Estimated by a model fitted to DFT

cubic ZnAl₂O₄(110)/orthorhombic BaB₂Se₆(001) by surrogate r²SCAN+rVV10 -> work of separation per unit area 0.67 J/m^2
cubic LuIr₂(100)/tetragonal Cu₂ZnSnS₄(100) by surrogate r²SCAN+rVV10 (remark: this method failed a lab check: work of separation) -> work of separation per unit area 3.04 J/m^2
R-3m LiPb(10-11) on F-43m BN(100) by surrogate r²SCAN+rVV10 (remark: this method failed a lab check: work of separation) -> work of separation per unit area 2.61 J/m^2
Al₃Sc(111) deposited on BiOCl(001) (matlockite structure) by surrogate r²SCAN+rVV10 (remark: this method failed a lab check: a work of adhesion's change between two substrates) -> interface separation energy 0.44 J/m^2
orthorhombic IrGe(011)/monoclinic Pd₇Se₂(001) by surrogate r²SCAN+rVV10 -> work of separation per unit area 2.52 J/m^2
Fd-3m YRh2(111) on P63/mmc Ti3SiC2(0001) by surrogate r²SCAN+rVV10 -> work of separation per unit area 4.57 J/m^2
tetragonal TaNi₂(001)/tetragonal AlGaAs₂(112) [zincblende (110)] by surrogate r²SCAN+rVV10 (remark: this method failed a lab check: work of separation) -> work of separation per unit area 2.89 J/m^2
P4/mmm MnPt(110) on Pnma Co2Si(001) by surrogate r²SCAN+rVV10 -> work of separation per unit area 3.69 J/m^2
cubic Nb(110)/cubic ZrO₂(110) by surrogate r²SCAN+rVV10 (remark: this method failed a lab check: work of separation) -> work of separation per unit area 2.24 J/m^2
Ag(111) deposited on MgB₂(101̄1) (aluminium diboride structure) by surrogate r²SCAN+rVV10 (remark: this method has passed no lab check, and failed one on pairs that react) -> interface separation energy 1.9 J/m^2
cubic Fe₄N(110)/tetragonal MnPt(101) by surrogate r²SCAN+rVV10 -> work of separation per unit area 3.6 J/m^2
cubic Nb₃Pt(111)/orthorhombic Cu₂SnTe₃(101) by surrogate r²SCAN+rVV10 -> work of separation per unit area 3.08 J/m^2
Fm-3m BaO(100) on P-3m1 CaZn2As2(10-11) by surrogate r²SCAN+rVV10 -> work of separation per unit area 0.95 J/m^2
hexagonal NiAs(101̄0)/tetragonal CuAlS₂(110) by surrogate r²SCAN+rVV10 (remark: this method failed a lab check: work of separation) -> work of separation per unit area 1.1 J/m^2
R-3m KPrO2(10-14) on Pa-3 SrN2O6(110) by surrogate r²SCAN+rVV10 -> work of separation per unit area 0.68 J/m^2
cubic K(110)/orthorhombic HfSi(001) by surrogate r²SCAN+rVV10 -> work of separation per unit area 0.71 J/m^2
Rh(001) deposited on O-terminated PtCoO₂(0001) (delafossite structure) by surrogate r²SCAN+rVV10 (remark: this method has passed no lab check, and failed one on pairs that react) -> interface separation energy 3.2 J/m^2
hexagonal Ru(0001)/monoclinic V₂Se₉(110) by surrogate r²SCAN+rVV10 (remark: this method failed a lab check: work of separation) -> work of separation per unit area 2.37 J/m^2
I4/mmm In(110) on P63/mmc PtSb(10-10) by surrogate r²SCAN+rVV10 -> work of separation per unit area 1.47 J/m^2
cubic Ac(100)/tetragonal Cu₂CdGeTe₄(001) by surrogate r²SCAN+rVV10 (remark: this method failed a lab check: work of separation) -> work of separation per unit area 2 J/m^2
cubic Nb₃Te(111)/cubic K(111) by surrogate r²SCAN+rVV10 -> work of separation per unit area 0.78 J/m^2
Ce(001) deposited on CaZrO₃(001) (orthorhombic perovskite structure) by surrogate r²SCAN+rVV10 (remark: this method failed a lab check: a work of adhesion's change between two substrates) -> interface separation energy 1.62 J/m^2
TiN(001) deposited on SrO(001) (rock salt structure) by surrogate r²SCAN+rVV10 (remark: this method failed a lab check: a work of adhesion's change between two substrates) -> interface separation energy 0.81 J/m^2
R-3m RbTmO2(10-14) on Cc Cu2GeS3(010) by surrogate r²SCAN+rVV10 -> work of separation per unit area 0.82 J/m^2
P63/mmc AlTi4N3(0001) on P4/nmm ZrSiSe(001) by surrogate r²SCAN+rVV10 -> work of separation per unit area 2.72 J/m^2
cubic Ta(100)/tetragonal TbAsO₄(110) by surrogate r²SCAN+rVV10 (remark: this method failed a lab check: work of separation) -> work of separation per unit area 2.35 J/m^2
F-43m BP(111)A on R-3m CdCl2(0001) by surrogate r²SCAN+rVV10 -> work of separation per unit area 0.82 J/m^2
tetragonal Hf₃Te₂(001)/orthorhombic Al₂TiO₅(010) by surrogate r²SCAN+rVV10 (remark: this method failed a lab check: work of separation) -> work of separation per unit area 0.41 J/m^2
Pm-3m TiIr3(111) on Pnnm PtGe2(110) by surrogate r²SCAN+rVV10 -> work of separation per unit area 3.01 J/m^2
monoclinic MoO₂(010)/tetragonal MnPt(001) by surrogate r²SCAN+rVV10 -> work of separation per unit area 2.49 J/m^2
orthorhombic CaTi₂O₄(010)/monoclinic As₂Te₃(100) by surrogate r²SCAN+rVV10 (remark: this method failed a lab check: work of separation) -> work of separation per unit area 1.17 J/m^2
orthorhombic FeB(210)/hexagonal Tb(101̄0) by surrogate r²SCAN+rVV10 -> work of separation per unit area 3.6 J/m^2